formula  space group  system  method  remark  result
MgCa2Ag  P63/mmc  (10-12) surface  ML-r²SCAN+rVV10  -  E_surf 0.66 J/m²
As2Ir2Nd  No. 129  -  ML-r2SCAN  4f levels left out  estimated electronic band gap 0.00 eV
AlO6P2Sb3Sr8(31-3) slab  No. 12  -  ML-r2SCAN  -  E_surf 0.69 J/m²
LaGdCu2O2S2  P4mm  O migration by the vacancy mechanism, charge: -2, path: the easiest  ML-HSE06 on a learned potential's paths  -  migration energy ΔE_m 0.87 eV